According to ML-HSE06 + SOC, the GaSb₀.₁₈₇₅As₀.₈₁₂₅/In₀.₁₂₅Ga₀.₈₇₅As₀.₂₅P₀.₇₅ interface on GaAs(001) (remark: this method failed a lab check) has a valence band lineup (first layer measured from the second layer) of 0.54 eV. At the ML-r2SCAN+rVV10 with HSE06 band edges level, Pmn21 WTe2(001) on Fm-3m CaTe(100) (remark: this method failed a lab check) shows an n-type Schottky barrier height of 1.83 eV. At the ML-r²SCAN level, ordered CdSe₀.₇₅S₀.₂₅ (space group Pmn2₁, no. 31) (remark: without LO-TO splitting) shows a highest phonon wavenumber at q = 0 (without LO–TO splitting) of 266 1/cm. At the ML-r²SCAN level, Y2MgF8 (space group C2/m) (remark: without LO-TO splitting) shows a highest phonon wavenumber at q = 0 (without LO–TO splitting) of 557 1/cm. At the ML-r2SCAN+rVV10 level, a NbN(100) [Fm3̄m]/AlPO₄(0001) [P3₁21] junction (remark: this method failed a lab check) shows an interfacial work of separation of 1.65 J/m2. According to ML-HSE, a (100) slab of bismuth stannate (space group Fd3̄m, no. 227) (from the bulk band edges) has an ionization potential of 6.08 eV. According to ML-r²SCAN, CaY3Rh8 (space group Im-3m) has an ωp of 4.16 eV. At the ML-r2SCAN+rVV10 with HSE06 band edges level, gallium-site zinc in gallium antimonide (space group P6₃mc, no. 186) (in the growth regime where the defect forms most readily) (remark: further charges may be stable) shows a ΔHf (EF = E_VBM + Eg/2) of -0.22 eV. At the ML-r2SCAN+U level, NaCuMgCO4 (space group C2/m) shows an εs of 7.7. According to ML-HSE, amorphous Te₀.₅₅As₀.₂₆Se₀.₁Ga₀.₀₉ (remark: a learned potential made the glass) has an estimated electronic gap not counting tail states of 1.39 eV. At the ML-HSE06 + SOC level, the In₀.₃₇₅Ga₀.₆₂₅As₀.₈₁₂₅Sb₀.₁₈₇₅/Hg₀.₄₃₇₅Cd₀.₁₂₅Mg₀.₄₃₇₅S₀.₇₅Se₀.₂₅ interface on GaSb(110) (remark: this method failed a lab check) shows a conduction band lineup (second layer measured from the first layer) of 0.16 eV. According to ML-r²SCAN, a (100) slab of barium zinc tungstate (space group I4/m, no. 87) (from the bulk band edges) has an ionization potential of 6.32 eV. According to ML-r2SCAN with hybrid band edges, an amorphous BYO₃/GaN gate stack (remark: a learned potential made the glass; this method failed a lab check) has an electron tunneling barrier of 2.71 eV. At the ML-r2SCAN+rVV10 level, Cd(0001) on BaO(001) (rock salt structure) (remark: this method failed a lab check) shows an interfacial work of separation of 0.65 J/m2. At the ML-r2SCAN+rVV10 level, monolayer PtSe2 on TiTe2 shows a Wad (unrelaxed) of 0.28 J/m2. At the ML-r2SCAN+rVV10 level, the Bi(011̄2)/phosphorene monolayer junction shows a Wad (unrelaxed) of 0.40 J/m2. According to ML-GW (G0W0@HSE06), K₃SbSe₃S (space group C2, no. 5) has an estimated energy gap of 3.65 eV. At the ML-r2SCAN+rVV10 level, the (11-2) surface of NbFeNiAs (space group P21/m) shows a surface energy γ of 1.88 J/m2. According to an ML model of a learned potential, amorphous Sb₀.₂₇Te₀.₂₄Si₀.₂₃Ga₀.₁₄Se₀.₁₂ has a density of 4.97 g cm⁻³. At the ML-r2SCAN+rVV10 level, Cu₃AsTe₄ (space group P321, no. 150) shows an estimated energy gap of 0.00 eV. According to ML-HSE06 + SOC, the Ga₀.₂₅Al₀.₇₅As/Al₀.₈₁₂₅Ga₀.₁₈₇₅As₀.₃₇₅Sb₀.₆₂₅ interface on InP(001) (remark: this method failed a lab check) has a valence band lineup (first layer measured from the second layer) of -0.46 eV. According to ML-r2SCAN with HSE06 band edges, TaAl3 on F-terminated diamond(001) (remark: this method failed a lab check) has an n-type Schottky barrier height of 1.30 eV. According to ML-r²SCAN, Sc₂ZrP₉ (space group R3̄m, no. 166) has an estimated energy gap of 0.00 eV. At the ML-r²SCAN level, Sr₂CaF₇ (space group C2/m, no. 12) (evaluated at temperature T = 300 K) shows a lattice thermal conductivity κl in the absence of isotopic disorder of 2.33 W/(m·K).